Task: estimate the ML-DFT (r2SCAN) result for a neutral vacant sulfur site in monoclinic ThLi2K2S4 (space group C2/m, No. 12) (in the sulfur-rich limit).
Answer: energy of formation 4.89 eV

Q: What does ML-DFT (r2SCAN) give for a-Al2O3 with a crystalline Ti3Ir metal gate, interfacial oxygen 7 nm⁻² (remark: a learned potential made the glass; this method failed a lab check)?
A: The effective work function is 4.00 eV.

Task: estimate the ML-hybrid DFT (HSE06) result for an aluminum interstitial in cubic Al3InSb4 (space group P-43m, No. 215) (remark: further charges may be stable).
Answer: (+/0) CTL above the VBM 1.52 eV

Task: estimate the ML-DFT (r2SCAN) result for a (112) slab of tetragonal AlSr3O4F (space group I4/mcm, No. 140).
Answer: surface energy γ 1.02 J m⁻²

Task: estimate the ML-DFT (r2SCAN) result for a-ZrO2 with a crystalline HfTiN2 metal gate (remark: a learned potential made the glass).
Answer: rigid work of separation 2.58 J m⁻²

Q: What does ML-DFT (r2SCAN) give for tetragonal Cu2Rh4Zr2C (space group I4/mmm, No. 139)?
A: The bulk elastic modulus is 211 GPa.

Task: estimate the ML-r²SCAN with HSE06 band edges result for Mn on Ta's site in CaAlTaO5 (space group C2/c) (remark: further charges may be stable).
Answer: (+/0) CTL above the VBM 0.84 eV

Q: What does ML-RPBE give for a (113) slab of tetragonal Cr2W3V (space group P4/mmm, No. 123)?
A: The RPBE ΔE_ads(*O) is -1.99 eV.